Rough figures, taken from calculations and perturbed at random

approximate HSE06 predicts that the In_Ga-V_Ga complex in zinc-blende GaAs (remark: In_Ga–v_Ga can rearrange into a lower defect; v_Ga can rearrange into a lower defect) has a binding energy of the complex formed via In_Ga(0) + v_Ga(-1) → In_Ga–v_Ga(-1) of -0.38 eV. approximate HSE06 predicts that the Sb_Si-C_i complex in Si-I has a (+2/+1) level measured from the valence band maximum of -0.16 eV. approximate HSE06 predicts that La in place of one Hf atom paired with Y substituting for Hf in monoclinic HfO2 has a binding energy (attraction positive) for La_Hf(-1) + Y_Hf(-1) → La_Hf–Y_Hf(-2) of -0.43 eV. approximate r2SCAN gives the +1 state of Li in interstitial configuration in wurtzite GaN a migration barrier (along [0 0 1]) of 0.98 eV. approximate HSE06 gives the Mg-on-C substitution immediately neighbouring a single Sn atom replacing C in diamond an energy lowering upon pairing, Mg_C(+1) + Sn_C(0) + h⁺ → Mg_C–Sn_C(+2) of 4.56 eV. approximate HSE06 gives a nearest-neighbor pair of a missing O atom and N at an O site in hexagonal La2O3 (P-3m1) (remark: the host may rearrange around N_O(+2); a level of N_O–v_O may be missing) a stabilization energy of the pair in N_O(+2) + v_O(+2) → N_O–v_O(+4) of -0.22 eV. approximate HSE06 gives a complex of the Al vacancy and a H atom at an interstitial site in wurtzite AlN (remark: v_Al can rearrange into a lower defect) a binding energy (positive if they attract) (v_Al(-1) + H_i(+1) → v_Al–H_i(0)) of 3.28 eV. approximate r2SCAN predicts that Cd substituting Ca and migrating via a Ca vacancy carrying total charge -2 in CaF2 (fluorite-type) has a kinetic barrier to long-range diffusion (in all three dimensions) of 2.27 eV. approximate HSE06 predicts that Y in place of one Hf atom beside Mg replacing a Hf atom in Hf0.5Zr0.5O2 in hafnia's polar orthorhombic form, with Hf and Zr in alternate (001) planes (remark: the host may rearrange around Mg_Hf–Y_Hf(+1); Mg_Hf–Y_Hf can rearrange into a lower defect; the host may rearrange around Mg_Hf(+1); a lower state of Mg_Hf(+1) may be missing) has a binding energy (positive if they attract) (Mg_Hf(+1) + Y_Hf(0) → Mg_Hf–Y_Hf(+1)) of 1.26 eV. approximate HSE06 predicts that a vacancy of O next to interstitial H in α-Al2O3 has a pair binding energy (v_O(+2) + H_i(+1) → v_O–H_i(+3)) of -0.44 eV. approximate HSE06 gives molybdenum at a tungsten site next to the tungsten vacancy in bulk 2H-WSe2 a binding energy (positive if they attract) (Fermi level at the conduction band's bottom) of -0.24 eV. approximate r2SCAN predicts that W interstitial with charge +2 in garnet Y3Al5O12 (unpaired electrons: 2) has a migration barrier (in all three dimensions) of 1.08 eV. approximate HSE06 predicts that Sn at a site normally held by Ge immediately neighbouring P at a site normally held by Ge in diamond-cubic Ge (Fd-3m) has a neutral-state association energy of -0.07 eV. approximate HSE06 gives the nearest-neighbour configuration of the N_O substitutional defect and substitutional Al on the Ga site in crystalline InGaZnO4, with Ga and Zn ordered in rows a complex binding energy for total charge 0 of -0.21 eV. approximate HSE06 gives substitutional N on the C site and a single Cl atom replacing C on neighbouring sites in 4H-SiC (P63mc) a +2/+1 level relative to the VBM of 2 eV. approximate HSE06 predicts that In on Zn's site next to Li on Zn's site in zinc-blende ZnSe (F-43m) has a binding energy of the complex formed via In_Zn(+1) + Li_Zn(-1) → In_Zn–Li_Zn(0) of 0.36 eV. approximate HSE06 gives a nearest-neighbor pair of a missing Si atom and a C atom occupying a Si site in beta-Si3N4 (remark: some electrons of C_Si–v_Si(-6) may be the host's own; C_Si–v_Si(-6) may not be converged; C_Si–v_Si can rearrange into a lower defect; v_Si(-4) may not be converged; v_Si can rearrange into a lower defect) a pair binding energy (C_Si(-2) + v_Si(-4) → C_Si–v_Si(-6)) of -1.24 eV. approximate HSE06 predicts that substitutional sulfur on the oxygen sublattice beside a Cl_O substitution in wurtzite ZnO has a neutral complex dissociation energy of -0.27 eV. approximate r2SCAN predicts that mobile interstitial Mg in the +2 charge state in BN (hexagonal) has a diffusion barrier (within the (0 0 1) plane) of 1.16 eV. approximate HSE06 gives Cl on S's site next to F on S's site in 2H-MoS2 (P63/mmc) a binding energy (Fermi level at the conduction band's bottom) of 0.18 eV. approximate HSE06 predicts that Ca on the La site paired with a H interstitial in rhombohedral LaAlO3 has a binding energy, neutral complex from neutral partners of 5.21 eV. approximate r2SCAN gives the +1 state of Ag interstitial in SnO (tetragonal) a migration barrier (within the (0 0 1) plane) of 0.18 eV. approximate HSE06 predicts that one F atom in place of a host O atom directly beside Cl occupying one O site in monoclinic ZrO2 (P21/c) has a charge transition level (+1/0) below the conduction band minimum of 0.5 eV. approximate HSE06 gives a complex of Ge on the In site and Si in place of one In atom in bixbyite In2O3 a binding energy (positive if they attract) (Fermi level at mid-gap) of 0.02 eV.